Machine-learning estimates, not calculations

formula & theory & remark & result \\
\hline
C49 hafnium digermanide (021) on a face-centered cubic palladium(111) substrate & surrogate r2SCAN+rVV10 & - & work of interfacial separation 3.52 J m⁻² \\
platinum(111) in contact with fluorite-type ceria(110) & surrogate r2SCAN+rVV10 & this method failed a lab check: a work of adhesion's change between two substrates & work of separation (WoS) 1.27 J m⁻² \\
anti-ThCr2Si2-type Gd$_{2}$BiO$_{2}$(103) on a trigonal silver subfluoride (10$\bar{1}$0) substrate & surrogate r2SCAN+rVV10 & - & work of interfacial separation 1.85 J m⁻² \\
rhenium(0001) in contact with B-terminated rhombohedral MoB2-type molybdenum diboride (0001) & surrogate r2SCAN+rVV10 & this method has passed no lab check, and failed one on pairs that react & work of separation (WoS) 4.55 J m⁻² \\